Estimates, from a fitted model

For each compound: ML-estimated volume per atom [Å³]; ML-estimated ΔH_f [eV/atom]
CsSbH3O4F: 13.61 -1.6
MgK2H12Se2O14: 11.14 -1.3
sodium zinc arsenate: 14.01 -1.8
Zn4Ge11Te2O11: 18.41 -1.2
Cs3Zr2Cl9 (P63/m): 31.2 -2.3
Na6TlClO7: 13.74 -1.4
Pr4AlBr6: 32.2 -1.8
YWBrO4 (Pc): 17.34 -2.7
Ba4As3: 35.0 -1.3
YbH4Cl3O11: 12.42 -0.78
Cs2BaAs0.06P1.94O7: 18.34 -2.8
Na3V5Te4H8O24: 11.68 -1.7
Sb2H5Cu2STe6: 22.6 -0.09
SmInFe2: 19.07 -0.23
trichlorosulfonium tetrachloroaluminate: 28.6 -0.9
AlBa2Na2O12V3: 14.10 -2.8
Nb4AuTe4Se4: 23.7 -0.70
TbGaAg: 20.8 -0.54
Sr2Co4Au2O11: 11.84 -1.5
MgH8CrO8: 9.43 -1.4
La2TmRu3: 21.5 -0.31
SrPt: 26.0 -0.76
Sc3N0.5O1.5: 13.74 -2.5
CsTmTeCl2O3: 24.5 -2.3